Estimated by a model fitted to DFT

With estimated r2SCAN, we obtain for oxygen hopping between interstitial positions in fluorite-type calcium fluoride (space group Fm-3m, no. 225) (charge state +2) a migration barrier of 0.9 eV.

Calculations on a vacancy of Si next to interstitial N in diamond cubic Si (space group Fd-3m) with ML-HSE06 yield a complex binding energy for (V_{Si}-N_{i})⁰ formed from V_{Si}⁰ + N_{i}⁰ (energy released on pairing) of 2.83 eV.

With estimated HSE06, we obtain for the complex formed by a substitutional zinc dopant and a substitutional zinc dopant (Zn_{Ge}–Zn_{Ge}) in diamond-cubic germanium (space group Fd-3m, no. 227) a complex binding energy for (Zn_{Ge}-Zn_{Ge})⁻⁴ formed from Zn_{Ge}⁻² + Zn_{Ge}⁻² (energy released on pairing) of -1.45 eV.

Calculations on Fe on Zn's site next to Mn on Zn's site in wurtzite ZnO (space group P63mc) with ML-predicted HSE06 (remark: shallow levels aren't counted) yield a charge-state transition level (+1/0) referenced to the VBM of 1.89 eV.

Calculations on the complex formed by a substitutional indium impurity at the silicon site and a substitutional magnesium impurity at the carbon site (In_{Si}–Mg_{C}) in 4H-silicon carbide (space group P6_3mc, no. 186) with ML-predicted HSE06 (remark: shallow levels aren't counted) yield a charge-state transition level (+2/+1) referenced to the VBM of 0.5 eV.

With estimated HSE06, we obtain for the complex formed by a substitutional boron impurity at the germanium site and a substitutional fluorine impurity at the oxygen site (B_{Ge}–F_{O}) in alpha-quartz germania (space group P3_121, no. 152) a complex binding energy for (B_{Ge}-F_{O})⁺¹ formed from B_{Ge}⁰ + F_{O}⁺¹ (energy released on pairing) of 1.05 eV.

With ML-HSE06, we obtain for the complex formed by a substitutional sulfur impurity at the oxygen site and the chromium interstitial (S_{O}–Cr_{i}) in o-hafnia (space group Pca2_1, no. 29) (remark: shallow levels aren't counted) a charge-state transition level (-3/-4) referenced to the VBM of 5.96 eV.

With ML-predicted HSE06, we obtain for Se on O's site next to interstitial Mn in cubic Y2O3 (space group Ia-3) a complex binding energy for (Se_{O}-Mn_{i})⁺¹ formed from Se_{O}⁰ + Mn_{i}⁺¹ (energy released on pairing) of 0.43 eV.